Rough figures, taken from calculations and perturbed at random

3C-SiC, C_Si-N_C pair / approximate HSE06 / charge-conserving binding energy for C_Si(0) + N_C(+1) + e⁻ → C_Si–N_C(0) 0.74 eV
monoclinic HfO2, complex of a S_O substitution and Y in place of one Hf atom / approximate HSE06 (remark: a level of S_O–Y_Hf may be missing) / ε(+3/+1) − E_V 1.82 eV
HfZrO4 (Pc), Ga at a site normally held by Hf paired with Al substituting for Hf at nearest-neighbour distance, an ordered alloy / approximate HSE06 (remark: some electrons of Al_Hf–Ga_Hf(-4) may be the host's own; Al_Hf–Ga_Hf(-4) may not be converged; some electrons of Ga_Hf(-3) may be the host's own; the host may rearrange around Ga_Hf(-3)) / binding energy (positive if they attract) (Al_Hf(-1) + Ga_Hf(-3) → Al_Hf–Ga_Hf(-4)) 0.65 eV
monoclinic Ga2O3, first-neighbour pair formed by substitutional Cl on the O site and a single F atom replacing O / approximate HSE06 / fixed-charge binding energy (q = +2) -0.39 eV
α-quartz GeO2 (P3121), single O vacancy immediately neighbouring Si at a site normally held by Ge / approximate HSE06 / energy gain upon Si_Ge(0) + v_O(0) → Si_Ge–v_O(0) -0.99 eV
m-ZrO2, Ge_Zr-Mg_Zr complex / approximate HSE06 (remark: the host may rearrange around Ge_Zr–Mg_Zr(0)) / binding energy associated with Ge_Zr(0) + Mg_Zr(0) → Ge_Zr–Mg_Zr(0) 0.85 eV
alpha-GaN, Mg substituting for Ga directly beside the F_i defect / approximate HSE06 (remark: Mg_Ga–F_i can rearrange into a lower defect; F_i can rearrange into a lower defect) / binding energy (positive if they attract) (Mg_Ga(-1) + F_i(-1) → Mg_Ga–F_i(-2)) -0.03 eV